Approximate values: calculated results with some random noise added.

In approximate HSE, the pairing energy (Fermi energy at the conduction band edge, positive means attraction) associated with Al on Zn's site next to Mg on Zn's site in wurtzite ZnO (P63mc) is -0.10 eV.
Based on approximate HSE, the pairing energy (C_O⁰ + C_O⁺² → (C_O-C_O)⁺², positive means attraction) for a complex of a carbon dopant on an oxygen site and a carbon dopant on an oxygen site in beta-Ga₂O₃ (remark: the host may rearrange around C_O(+2)) is estimated at 3.3 eV.
Property: pairing energy (v_O⁺² + v_Ti⁻¹ → (v_O-v_Ti)⁺¹, positive means attraction); system: a complex of an oxygen vacancy defect and a titanium vacancy defect in anatase TiO₂ (I4₁/amd) (remark: the host may rearrange around v_O–v_Ti(+1); the host may rearrange around v_Ti(-1)); approximate r²SCAN value: about 1.56 eV.
As for a complex of a silicon dopant on a lanthanum site and an oxygen interstitial in hexagonal La₂O₃ (P3̄m1), the pairing energy (Si_La⁺¹ + Oᵢ⁺¹ → (Si_La-Oᵢ)⁺², positive means attraction) with approximate r²SCAN comes out at about 0.74 eV.
For a complex of a silicon dopant on a gallium site and an oxygen interstitial in Ga1 In1 O4 Zn1 (P2/m, an ordered alloy), the pairing energy (Si_Ga⁺¹ + Oᵢ⁰ → (Si_Ga-Oᵢ)⁺¹, positive means attraction) at the approximate HSE level of theory is 0.21 eV.
In the approximate PBE0 description of Si on Hf's site next to Sr on Hf's site in monoclinic HfO2 (P21/c) (remark: some electrons of Si_Hf–Sr_Hf(-4) may be the host's own; some electrons of Si_Hf(-2) may be the host's own), the pairing energy (Si_Hf⁻² + Sr_Hf⁻² → (Si_Hf-Sr_Hf)⁻⁴, positive means attraction) is 0.0 eV.
System: C on B's site next to a vacancy of B in h-BN (P63/mmc) (remark: v_B(-3) may not be converged; v_B can rearrange into a lower defect); functional: approximate HSE; pairing energy (Fermi energy at the conduction band edge, positive means attraction): about 1.46 eV.
The pairing energy (P_In⁺² + v_In⁻² → (P_In-v_In)⁰, positive means attraction) that approximate HSE assigns to a complex of antisite phosphorus on the indium sublattice and an indium vacancy defect in In1 P1 (remark: P_In–v_In can rearrange into a lower defect; v_In can rearrange into a lower defect) is 1.87 eV.
The approximate HSE result for the pairing energy (S_C⁻¹ + S_C⁰ → (S_C-S_C)⁻¹, positive means attraction) of a complex of substitutional sulfur and substitutional sulfur in C (Fd3̄m) is about 2.88 eV.
Approximate PBE0 predicts the pairing energy (N_O⁻¹ + P_Si⁻¹ → (N_O-P_Si)⁻², positive means attraction) for a complex of a nitrogen dopant on an oxygen site and a phosphorus dopant on a silicon site in Hf1 O4 Si1 (I4₁/amd) to be about -0.01 eV.
The predicted pairing energy (Fermi energy at mid-gap, positive means attraction) for a complex of antisite silicon on the carbon sublattice and antisite silicon on the carbon sublattice in 4H-SiC, using approximate HSE, is about 0.01 eV.
The pairing energy (Cl_Se⁺¹ + Cl_Se⁺¹ → (Cl_Se-Cl_Se)⁺², positive means attraction) that approximate r²SCAN assigns to a complex of a chlorine dopant on a selenium site and a chlorine dopant on a selenium site in Se1 Zn1 is -0.3 eV.
In the case of Si on Sb's site next to Zn on Ga's site in zinc-blende GaSb (F-43m), the pairing energy (Fermi energy at mid-gap, positive means attraction) from approximate HSE is about -0.38 eV.
Result for a complex of a scandium dopant on a hafnium site and an yttrium dopant on a hafnium site in ferroelectric orthorhombic HfO₂ (remark: the host may rearrange around Sc_Hf–Y_Hf(0)), approximate r²SCAN level, pairing energy (Sc_Hf⁰ + Y_Hf⁰ → (Sc_Hf-Y_Hf)⁰, positive means attraction): -0.12 eV.
